Estimates from a network trained on simulations for materials that may not exist (not first-principles results):

strontium titanate–Ca0.5Pb0.5Sn0.25Ti0.75O3 heterointerface, coherently strained to (001)-oriented KTaO3 by an ML model of a dielectric-dependent hybrid+SOC (remark: this method failed a lab check) -> valence band offset ΔE_v (positive if lower in Ca0.5Pb0.5Sn0.25Ti0.75O3) -0.85 eV
tetragonal O10 P1 Ta1 V2 (P4/n, tetragonal), (001) slab by ML-BEEF-vdW, on RPBE's structures -> ΔE_ads of H* (DFT, BEEF-vdW) -0.64 eV